Within ML-r2SCAN+rVV10, ZnSb4PAuS10 (I-4) (remark: without LO-TO splitting) is found to have a highest phonon wavenumber at q = 0 (without LO–TO splitting) of 485 cm-1.
a CuAu(101) coating on strontium oxide (001) was studied in ML-r2SCAN+rVV10 with HSE06 band edges, where its barrier height ΦBn equals 2.77 eV.